A fitted model's guesses for materials that may not exist (not simulated directly)

crystal & symmetry & case & functional & remark & E$_{form}$ (E$_{F}$ at midgap) [eV] \\
\hline
chalcopyrite LiGaSe$_{2}$ & - & point defect Se$_\text{i}$, in the growth that favours it most & ML-r2SCAN with HSE06 band edges & further charges may be stable & 1.6 \\
ZnCeSbP & I2$_{1}$2$_{1}$2$_{1}$, no. 24 & point defect v$_\text{P}$, in the growth that favours it most & ML-r2SCAN with HSE06 band edges & further charges may be stable & 1.3 \\